Estimates, from a fitted model

For each compound: ML-estimated bandgap [eV]; ML-estimated hardness H [GPa]; ML-estimated bulk modulus [GPa]; ML-estimated Debye temperature θ_D [K]
CaMg2GaN3 = 2.9 8.5 110 561
Nb6PSb3Br25 = 1.4 1.56 15 144
Ga2Se3O12 = 4.5 5.1 46 368
NaBi1.5B1.5H4O7 = 3.6 2.80 45 336
YCrSO (space group P4/nmm) = 0.9 5.0 100 352
GaV0.08P0.92O4 (space group C222_1) = 4.5 7.2 28 368
AgI0.95Cl0.05 = 2.7 0.291 25 100
CsNd2Ag3S5 (space group Cmcm) = 2.3 1.68 48 225
K4SiSe4 (space group P-42_1c) = 2.9 0.85 18 176
Na2ZnGeS4 (space group I-4) = 3.2 2.10 34 261
Ca2P = 0.8 3.12 49 361
Rb2PtSe2 = 1.6 1.39 35 172
BaTa2N2O11 = 3.6 3.25 54 316
LiGdSe2 = 2.7 1.87 42 236
Li3Re3GeO14 = 3.7 3.97 40 299
AsSbPt = 0.27 8.8 180 326
MnSr2ReO6 = 0.71 8.8 150 398
CoBiSO = 0.8 2.98 75 235
Cd3.6Hg0.4GeS6Co0.005 = 2.4 2.16 46 217
Cs2Zn(GeSe3)2 = 2.2 1.71 17 153
Mg0.1In1.9O3 = 3.6 8.5 170 420
Ca0.68Sr0.32MnO3 = 1.5 10.4 170 603
Er0.8Tm0.2HO = 3.9 6.3 120 385
LiHgN = 0.77 2.67 74 256